# Approximate values from a learned model for known or invented materials (not simulated directly)

ML-r²SCAN+rVV10 run on melt-quenched amorphous B2O3-K2O-SiO2 (molar ratio 53.7:31.5:14.8) (remark: a learned potential made the glass) finished: formation energy = -2.5 eV/atom
ML-r²SCAN+rVV10 run on melt-quenched amorphous HfO2-Nb2O5-SiO2-TiO2 (molar ratio 59.6:12.4:24.7:3.4) (remark: a learned potential made the glass) finished: formation energy = -3.3 eV/atom
ML-r²SCAN+rVV10 run on melt-quenched amorphous ZrO2-SiO2-Al2O3 (molar ratio 58.5:35.1:6.4) (remark: a learned potential made the glass) finished: formation energy = -3.4 eV/atom
ML-r²SCAN+rVV10 run on melt-quenched amorphous Ta2O5-doped ZrO2 (11.7 mol% Ta2O5) (remark: a learned potential made the glass) finished: formation energy = -3.5 eV/atom